Machine-learning estimates for possibly hypothetical materials (not calculations)

Co(0001) on TiSi(210) (FeB structure) | ML-r2SCAN+rVV10 (remark: this method failed a lab check) | interfacial work of separation: 3.7 J/m²
film of Ni(001) on MgO(001) | ML-r2SCAN+rVV10 (remark: this method failed a lab check) | interfacial work of separation: 1.1 J/m²